Estimates for ideal, clean interfaces

Calculations on Fm-3m Cs2TeBr6(100) on R-3m NaTlO2(10-14) with ML-predicted r2SCAN+rVV10 yield a work of separation (WoS) of 0.2 J m⁻².
Calculations on NbGe2(10-11) (P6222) on LaNi2(100) (Fd-3m) with ML-predicted r2SCAN+rVV10 yield a work of separation (WoS) of 3 J m⁻².
Calculations on ZrRu(110) (Pm-3m) on Ca3WO6(010) (P21/c) with ML-predicted r2SCAN+rVV10 (remark: this method failed a lab check: work of separation) yield a work of separation (WoS) of 2.2 J m⁻².
Calculations on NaH(100) (Fm-3m) on SrMnO3(100) (Pm-3m) with ML-predicted r2SCAN+rVV10 yield a work of separation (WoS) of 1.5 J m⁻².
With ML-predicted r2SCAN+rVV10, we obtain for Pm-3m TbMg(100) on I4/mcm Ta2Si(211) a work of separation (WoS) of 3.1 J m⁻².
Calculations on Pm-3m Pd3Sn(100) on P63/mmc AgAlO2(10-10) with ML-predicted r2SCAN+rVV10 (remark: this method failed a lab check: work of separation) yield a work of separation (WoS) of 1.3 J m⁻².
With ML-predicted r2SCAN+rVV10, we obtain for Fm-3m TiN(100) on P-3m1 BaMg2P2(10-11) (remark: this method failed a lab check: work of separation) a work of separation (WoS) of 0.7 J m⁻².
Calculations on HfC(100) (Fm-3m) on LaCuO2(11-20) (R-3m) with ML-predicted r2SCAN+rVV10 (remark: this method failed a lab check: work of separation) yield a work of separation (WoS) of 1.3 J m⁻².
Calculations on I4/mmm Pt2Si(112) on F-43m BeS(110) with ML-predicted r2SCAN+rVV10 (remark: this method failed a lab check: work of separation) yield a work of separation (WoS) of 0.8 J m⁻².
Calculations on Mo3Ge(110) (Pm-3n) on Pt2Si(112) (I4/mmm) with ML-predicted r2SCAN+rVV10 yield a work of separation (WoS) of 4.2 J m⁻².
Calculations on P63/mmc RhTe(10-10) on Im-3m W(110) with ML-predicted r2SCAN+rVV10 yield a work of separation (WoS) of 3 J m⁻².
With ML-predicted r2SCAN+rVV10, we obtain for Ag4SiO4(111) (P42/n) on HfO2(110) (Fm-3m) a work of separation (WoS) of 1.5 J m⁻².